Approximate values from a learned model for real and hypothetical materials.

Mg$_{0.5}$Hg$_{0.5}$S/MgS heterojunction, strained to In$_{0.0625}$Al$_{0.9375}$P (001) by ML-HSE06 with spin–orbit coupling (remark: this method failed a lab check) -> CBM of MgS relative to Hg$_{0.5}$Mg$_{0.5}$S 1.45 eV
In0.4375Ga0.5625Sb/In0.0625Ga0.9375As0.1875Sb0.8125 on InP(110) by ML-HSE06 with spin–orbit coupling (remark: this method failed a lab check) -> CBM of In$_{0.0625}$Ga$_{0.9375}$As$_{0.1875}$Sb$_{0.8125}$ relative to In$_{0.4375}$Ga$_{0.5625}$Sb 0.18 eV
CdSe/Al0.25Ga0.75As0.75Sb0.25 on AlAs0.875Sb0.125(001) by ML-HSE06 with spin–orbit coupling (remark: this method failed a lab check) -> CBM of Al$_{0.25}$Ga$_{0.75}$As$_{0.75}$Sb$_{0.25}$ relative to CdSe 0.83 eV
Al$_{0.8125}$In$_{0.1875}$P/ZnTe$_{0.5625}$S$_{0.4375}$ heterojunction, strained to GaP (001) by ML-HSE06 with spin–orbit coupling (remark: this method failed a lab check) -> CBM of ZnS$_{0.4375}$Te$_{0.5625}$ relative to In$_{0.1875}$Al$_{0.8125}$P 0.42 eV
CdS0.5Se0.5/In0.9375Al0.0625As0.5Sb0.5 on InAs(001) by ML-HSE06 with spin–orbit coupling (remark: this method failed a lab check) -> CBM of In$_{0.9375}$Al$_{0.0625}$As$_{0.5}$Sb$_{0.5}$ relative to CdS$_{0.5}$Se$_{0.5}$ 0.05 eV
GaSb$_{0.3125}$As$_{0.6875}$/Al$_{0.25}$In$_{0.75}$As heterojunction, strained to GaAs (001) by ML-HSE06 with spin–orbit coupling (remark: this method failed a lab check) -> CBM of In$_{0.75}$Al$_{0.25}$As relative to GaAs$_{0.6875}$Sb$_{0.3125}$ -0.30 eV
Cd$_{0.0625}$Mg$_{0.9375}$Se$_{0.5}$Te$_{0.5}$/Ga$_{0.125}$Al$_{0.875}$As heterojunction, strained to GaSb (001) by ML-HSE06 with spin–orbit coupling (remark: this method failed a lab check) -> CBM of Al$_{0.875}$Ga$_{0.125}$As relative to Cd$_{0.0625}$Mg$_{0.9375}$Se$_{0.5}$Te$_{0.5}$ -0.55 eV
In0.875Ga0.125As/In0.5625Al0.4375As on In0.5625Al0.4375As(001) by ML-HSE06 with spin–orbit coupling (remark: this method failed a lab check) -> CBM of In$_{0.5625}$Al$_{0.4375}$As relative to In$_{0.875}$Ga$_{0.125}$As 0.59 eV
Ga$_{0.4375}$In$_{0.5625}$As/In$_{0.9375}$Ga$_{0.0625}$As$_{0.1875}$P$_{0.8125}$ heterojunction, strained to InP (110) by ML-HSE06 with spin–orbit coupling (remark: this method failed a lab check) -> CBM of In$_{0.9375}$Ga$_{0.0625}$As$_{0.1875}$P$_{0.8125}$ relative to In$_{0.5625}$Ga$_{0.4375}$As 0.23 eV
AlAs/InP on GaAs(001) by ML-HSE06 with spin–orbit coupling (remark: this method failed a lab check) -> CBM of InP relative to AlAs -0.30 eV
In0.375Ga0.625As/Al0.1875Ga0.8125As0.375Sb0.625 on InAs0.25P0.75(001) by ML-HSE06 with spin–orbit coupling (remark: this method failed a lab check) -> CBM of Al$_{0.1875}$Ga$_{0.8125}$As$_{0.375}$Sb$_{0.625}$ relative to In$_{0.375}$Ga$_{0.625}$As 0.68 eV
Ga$_{0.625}$In$_{0.375}$As/Ga$_{0.4375}$In$_{0.5625}$P heterojunction, strained to Ge (001) by ML-HSE06 with spin–orbit coupling (remark: this method failed a lab check) -> CBM of In$_{0.5625}$Ga$_{0.4375}$P relative to In$_{0.375}$Ga$_{0.625}$As 0.44 eV